Approximate values from a learned model

ML-HSE06+SOC run on In0.125Ga0.875As0.8125P0.1875/In0.4375Al0.5625As0.625P0.375 heterojunction, strained to AlAs (001) (remark: this method failed a lab check) finished: barrier height for holes going from In0.125Ga0.875As0.8125P0.1875 to In0.4375Al0.5625As0.625P0.375 = 0.3 eV